Rough figures, taken from calculations and perturbed at random

approximate HSE06 run on wurtzite GaN, nearest-neighbor pair of a vacant N site and a vacancy on the Ga site finished: complex binding energy, v_Ga(0) + v_N(+1) → v_Ga–v_N(+1) = 1.9 eV
approximate HSE06 run on diamond-cubic Ge, complex of arsenic at a germanium site and substitutional phosphorus on the germanium sublattice finished: binding energy (attraction positive) for As_Ge(+1) + P_Ge(+1) + e⁻ → As_Ge–P_Ge(+1) = -0.42 eV
approximate HSE06 run on monoclinic HfO2, nearest-neighbor pair of a N_i interstitial and an extra, interstitial H atom (remark: H_i–N_i(-2) can rearrange into a lower defect; the host may rearrange around H_i–N_i(-2); the host may rearrange around H_i–N_i(-4); H_i–N_i(-4) may not be converged; H_i–N_i can rearrange into a lower defect) finished: -2/-4 level below the conduction band minimum = 0.43 eV
approximate HSE06 run on 2H-MoS2, one N atom in place of a host S atom immediately neighbouring the H_i defect finished: fixed-charge binding energy for N_S(-1) + H_i(+1) → N_S–H_i(0) = 2.65 eV
approximate HSE06 run on 4H-SiC, nearest-neighbor pair of a V_C vacancy and substitutional chlorine on the carbon sublattice (remark: Cl_C–v_C(0) has rearranged away from the named sites) finished: binding energy for Cl_C(0) + v_C(0) → Cl_C–v_C(0) = 2.98 eV
approximate HSE06 run on hexagonal La2O3, strontium on the lanthanum site beside a Si_La substitution finished: transition level above valence band (+1/0) = 0.63 eV
approximate HSE06 run on beta-Ga2O3 [C2/m], In_Ga-O_i complex finished: transition level below conduction band (0/-2) = 1.39 eV
approximate HSE06 run on cubic BAs [F-43m], V_B-H_i complex finished: binding energy (positive if they attract) (between neutral defects) = 2.55 eV
approximate r2SCAN run on zinc-blende CdTe, Cr_i [+1], unpaired electrons: 5 (remark: The lowest form's or the saddle's largest moves, in the smaller cell and then in HSE06, add up to over 0.8 Å, so HSE06's value is less sure) finished: migration energy (in all three dimensions) = 0.41 eV
approximate r2SCAN run on ZrN [Fm-3m], Ti substituting Zr and migrating via a Zr vacancy, rock-salt (remark: The lowest form has the vacancy as far from the guest as the definition allows, so they may repel, and be kept together only by the definition) finished: diffusion barrier (in all three dimensions) = 3.43 eV
approximate HSE06 run on C [Fd-3m], O on C's site finished: (0/-1) level measured from the valence band maximum = 3.91 eV
approximate HSE06 run on zinc-blende GaAs [F-43m], one Si atom in place of a host Ga atom adjacent to substitutional N on the As site finished: E_B (neutral) = -0.44 eV